Output of a DFT surrogate for materials that may not exist (not first-principles results):

ML-r2SCAN+rVV10 with HSE06 band edges run on R-3m sodium yttrium sulfide (0001) grown on I4/mcm tribarium silicate (110) finished: valence band lineup (NaYS2 measured from Ba3SiO5) = -0.1 eV
ML-r2SCAN+rVV10 with HSE06 band edges run on P3121 GeO2(10-10) on Pmn21 AgCu2PS4(110) finished: valence band lineup (GeO2 measured from AgCu2PS4) = -3.1 eV